Zr2SbAs (P63/mmc) by ML-PBEsol + spin-orbit coupling → ρ(300 K) 30.8 uOhm cm
Ga2CoRh4Se10 (P-3m1, no. 164) by ML-PBEsol → ρ(300 K) 138 uOhm cm